ML estimates for materials that may not exist (not calculations):

ML-r2SCAN+rVV10 gives C12H18ClNO2 (space group #4) a formation energy per atom of -0.25 eV atom⁻¹.

ML-r2SCAN+U gives Fe11Sr2Ge2O22 (space group #38) a formation energy per atom of -1.92 eV atom⁻¹.